Machine-learning estimates, not calculations

The Li interstitial complexed with the Li interstitial in diamond-cubic germanium was studied in surrogate HSE06 hybrid DFT, where its binding energy (positive if they attract) (Fermi level at the conduction band's bottom) equals 0 eV.
Within ML-estimated HSE06 hybrid DFT, a Nb substitutional on Hf complexed with a Zr substitutional on Hf in m-hafnium dioxide is found to have a binding energy (positive if they attract) (Fermi level at the conduction band's bottom) of -0.09 eV.
A B substitutional on C complexed with a Zn substitutional on C in 4H-carborundum was studied in ML-predicted HSE06 hybrid DFT, where its binding energy (positive if they attract) (B_C(0) + Zn_C(+1) → B_C–Zn_C(+1)) equals 1.36 eV.
Within ML-estimated HSE06 hybrid DFT, a Ba substitutional on Ce complexed with the C interstitial in fluorite cerium(IV) oxide is found to have a binding energy (positive if they attract) (Ba_Ce(0) + C_i(+4) → Ba_Ce–C_i(+4)) of 0.64 eV.
Within surrogate HSE06 hybrid DFT, a Cu substitutional on Ga complexed with the Na interstitial in wurtzite gallium mononitride (No. 186) is found to have a binding energy (positive if they attract) (Cu_Ga(-1) + Na_i(+1) → Cu_Ga–Na_i(0)) of 0.85 eV.
Within estimated HSE06 hybrid DFT, an As substitutional on O complexed with a Cu substitutional on Ga in monoclinic gallia is found to have a binding energy (positive if they attract) (between neutral defects) of 2.36 eV.
A Ge substitutional on W complexed with a S monovacancy in 2H-tungsten(IV) sulfide (No. 194) was studied in surrogate HSE06 hybrid DFT, where its binding energy (positive if they attract) (Ge_W(-2) + v_S(0) → Ge_W–v_S(-2)) equals 0.47 eV.
A N substitutional on O complexed with a Sc substitutional on Zr in HfZrO4 (hafnium zirconate) (No. 7) (ordered mixed crystal) was studied in surrogate HSE06 hybrid DFT, where its binding energy (positive if they attract) (between neutral defects) equals 1.52 eV.
Within ML-predicted HSE06 hybrid DFT, C on O's site next to a vacancy of Zr in monoclinic ZrO2 (P21/c) is found to have a binding energy (positive if they attract) (between neutral defects) of 9.08 eV.
Sn on C's site next to interstitial Co in C (Fd-3m) was studied in ML-HSE06 hybrid DFT, where its binding energy (positive if they attract) (Sn_C(0) + Co_i(+1) → Sn_C–Co_i(+1)) equals -0.07 eV.
Within ML-predicted HSE06 hybrid DFT, a Ca substitutional on La complexed with a Zn substitutional on La in A-type lanthanum(III) oxide is found to have a binding energy (positive if they attract) (between neutral defects) of 0.59 eV.
Within ML-HSE06 hybrid DFT, a W substitutional on Al complexed with the Li interstitial in alpha-aluminium oxide is found to have a binding energy (positive if they attract) (W_Al(+1) + Li_i(+1) → W_Al–Li_i(+2)) of -0.28 eV.
Sc on In's site next to a vacancy of In in zinc-blende InP (F-43m) was studied in ML-estimated HSE06 hybrid DFT, where its binding energy (positive if they attract) (Sc_In(0) + v_In(0) → Sc_In–v_In(0)) equals 0.09 eV.
Within ML-estimated HSE06 hybrid DFT, a Te substitutional on N complexed with a Zn substitutional on Si in Si2N2O (disilicon dinitride oxide) (No. 36) is found to have a binding energy (positive if they attract) (Te_N(+1) + Zn_Si(-1) → Te_N–Zn_Si(0)) of 2.27 eV.
A Te substitutional on As complexed with a Zr substitutional on Ga in zinc-blende gallium monoarsenide was studied in estimated HSE06 hybrid DFT, where its binding energy (positive if they attract) (between neutral defects) equals -0.04 eV.
Within estimated HSE06 hybrid DFT, a Sb substitutional on Si complexed with a Ge interstitial in zinc-blende SiGe (ordered mixed crystal) is found to have a binding energy (positive if they attract) (between neutral defects) of 0.12 eV.